# Machine-learning estimates for real and hypothetical materials

Formula & Method & Remark & Work of adhesion W$_{ad}$ for rigid separation [J m⁻²] \\
\hline
interface between Si$_{3}$Mo and a-HfO$_{2}$ & ML-DFT (r2SCAN) & a learned potential made the glass & 1.71 \\
VSn on amorphous ZrO2 & ML-DFT (r2SCAN) & a learned potential made the glass & 0.89 \\
interface between largely disordered LaPt and a-HfO$_{2}$ & ML-DFT (r2SCAN) & a learned potential made the glass & 3.24 \\
interface between Ru$_{3}$V and a-ZrO$_{2}$, interfacial oxygen 2 nm⁻² & ML-DFT (r2SCAN) & a learned potential made the glass & 2.75 \\
interface between Bi$_{3}$Cu and a-ZrO$_{2}$, interfacial oxygen 2 nm⁻² & ML-DFT (r2SCAN) & a learned potential made the glass & 1.26 \\
interface between Sc$_{3}$Au and a-SiO$_{2}$ & ML-DFT (r2SCAN) & a learned potential made the glass & 3.26 \\
interface between Ti$_{3}$Pt and a-ZrO$_{2}$ & ML-DFT (r2SCAN) & a learned potential made the glass & 4.12 \\
interface between Zr$_{3}$Mo and a-HfO$_{2}$ & ML-DFT (r2SCAN) & a learned potential made the glass & 3.52 \\
interface between AuIr and a-SiO$_{2}$ & ML-DFT (r2SCAN) & a learned potential made the glass & 0.10 \\
AuTc on amorphous Al2O3 & ML-DFT (r2SCAN) & a learned potential made the glass & 0.62 \\
interface between crystalline TiAlHf$_{2}$ and a-ZrO$_{2}$, interfacial oxygen 2 nm⁻² & ML-DFT (r2SCAN) & a learned potential made the glass & 4.22 \\
interface between crystalline Zr$_{3}$NbN$_{4}$ and a-HfO$_{2}$, interfacial oxygen 4.5 nm⁻² & ML-DFT (r2SCAN) & a learned potential made the glass & 4.97 \\